CuCr2O7·2H2O in P21/c | ML-r²SCAN+U+rVV10 | predicted electronic band gap: 2.19 eV
GaUBr6 in C2/m, #12 | ML-r²SCAN+rVV10 | electron band mass: 7.1 m₀
I4_1/a CaMoO4(001)/R3m ZrCl2(0001) heterostructure | ML-r²SCAN+rVV10 with HSE06 band edges | valence band offset (film relative to the substrate): -3.92 eV
Li3SbO4 in P2/c, #13, Cl_O defect, at the defect's most favorable μ limit | ML-r²SCAN with HSE06 band edges (remark: further charges may be stable) | defect formation energy at mid-gap: 1.40 eV
Li8N2S in I41md, interstitial Li | ML-r²SCAN with HSE06 band edges (remark: further charges may be stable) | (+1/0) CTL above the VBM: 3.04 eV
(110)-oriented TcO3 surface in Pm-3m, #221 | ML-r²SCAN | E_vac − EF: 6.50 eV
PdFe2F8 in I-42m, #121 | ML-r²SCAN+U | hole effective mass mp*: 7.3 m₀
Nb5Al14Ga2SiB2 in Amm2 | ML-r²SCAN (remark: without LO-TO splitting) | highest-frequency Γ mode without LO–TO splitting: 607 cm-1
KGaO2 in R-3m, (0001) surface, from the bulk band edges | ML-r²SCAN+rVV10 | ionization energy: 1.96 eV
amorphous Se-Si-S-Ge (34 at.% Si, 9 at.% S and 6 at.% Ge, balance Se) | ML-r²SCAN+rVV10 (remark: a learned potential made the glass) | energy of formation ΔEf: -0.34 eV atom⁻¹
Cu3Zn2O5 in P-1 | ML-r²SCAN | hole effective mass mp*: 2.32 m₀
Rb2Hg2BiSbTe6 in P-1 | ML-HSE06 | predicted electronic band gap: 1.42 eV
LaSc2N3 in P-3, #147 | ML-PBEsol | predicted electronic band gap: 0.19 eV
amorphous S oxynitride with 23% N | an ML model of a learned potential | density: 3.02 g/cm^3
CaSc2Mn4GaSn2 in I-4m2, #119 | ML-r²SCAN | predicted electronic band gap: 0.00 eV
amorphous SiB0.444CN1.259 (density 2.743 g/cm³) | ML-r²SCAN+rVV10 (remark: a learned potential made the glass) | E: 258 GPa